Li2ZnSi (space group P63/mmc)
functional: ML-r²SCAN
ħω_p: 2.69 eV